{"formula": "AuGa15Bi8P8", "sg": "C2", "xc": "ML-r2SCAN+rVV10", "modulus of rigidity [GPa]": 30.2}
{"formula": "Cr(N₂H₅)₂(SO₄)₂", "sg": "P-1", "xc": "ML-r2SCAN+rVV10", "modulus of rigidity [GPa]": 18.7}
{"formula": "Cr6Fe3PdSeS8", "sg": "R3m", "xc": "ML-r²SCAN", "modulus of rigidity [GPa]": 33.2}
{"formula": "V₆CoB₂", "sg": "P31m", "xc": "ML-PBEsol", "modulus of rigidity [GPa]": 121}
{"formula": "Cr₂Ru₂O₁₁", "sg": "R-3m", "xc": "ML-r²SCAN", "modulus of rigidity [GPa]": 27.8}
{"formula": "LiMgP", "sg": "F-43m", "xc": "ML-r²SCAN", "modulus of rigidity [GPa]": 47.3}
{"formula": "KI₄", "sg": "P2₁/c", "xc": "ML-r2SCAN+rVV10", "modulus of rigidity [GPa]": 5.1}
{"formula": "LaVO₄", "sg": "P2/c", "xc": "ML-r2SCAN+U", "modulus of rigidity [GPa]": 46.6}
{"formula": "Mo₄CS₃", "sg": "I4/mmm", "xc": "ML-r²SCAN", "modulus of rigidity [GPa]": 60}
{"formula": "HfTiNbPt", "sg": "P4mm", "xc": "ML-r²SCAN", "modulus of rigidity [GPa]": 53}
{"formula": "TiGe3O8", "sg": "Immm", "xc": "ML-r2SCAN+rVV10", "modulus of rigidity [GPa]": 139}
{"formula": "Y₅Cu₂Au", "sg": "C2", "xc": "ML-r²SCAN", "modulus of rigidity [GPa]": 17.8}
{"formula": "Na₂BaAl₄Bi₂Sb₂", "sg": "R-3m", "xc": "ML-r2SCAN+rVV10", "modulus of rigidity [GPa]": 21.2}
{"formula": "Mg₆NbSb₂N₉", "sg": "C2/m", "xc": "ML-r2SCAN+rVV10", "modulus of rigidity [GPa]": 140}
{"formula": "Sn₂TiO₄", "sg": "Fd-3m", "xc": "ML-PBEsol", "modulus of rigidity [GPa]": 20.2}
{"formula": "Sn4MnS5", "sg": "Pnma", "xc": "ML-r2SCAN+rVV10", "modulus of rigidity [GPa]": 21.1}
{"formula": "Au₂PtAl₂", "sg": "R-3m", "xc": "ML-r²SCAN", "modulus of rigidity [GPa]": 38.6}
{"formula": "Co₄Zn₂N", "sg": "Fd-3m", "xc": "ML-r²SCAN", "modulus of rigidity [GPa]": 85}
{"formula": "Mg₂V₅As₄", "sg": "C2/m", "xc": "ML-PBEsol", "modulus of rigidity [GPa]": 54}
{"formula": "Ni₂IrB₂", "sg": "P4/mbm", "xc": "ML-r²SCAN", "modulus of rigidity [GPa]": 94}
{"formula": "FeGa₂Si", "sg": "P6₃/mmc", "xc": "ML-r²SCAN", "modulus of rigidity [GPa]": 64}
{"formula": "SrNi₆Sb₄", "sg": "P-6m2", "xc": "ML-r²SCAN", "modulus of rigidity [GPa]": 37.9}
{"formula": "V₂ZrO₆", "sg": "Pc", "xc": "ML-r2SCAN+U", "modulus of rigidity [GPa]": 98}
{"formula": "Ac₂SnTe₄", "sg": "R-3m", "xc": "ML-r²SCAN", "modulus of rigidity [GPa]": 11.1}